Estimated by a model fitted to DFT

When Pm-3m CsPbBr3(110) on Pnma LaYO3(100) is calculated with ML-r2SCAN+rVV10, the work of separation is 0.67 J/m².

When P6/mmm VB2(10-12) on P42/mnm GeO2(110) is calculated with ML-r2SCAN+rVV10 (remark: this method failed a lab check: work of separation), the work of separation is 2.18 J/m².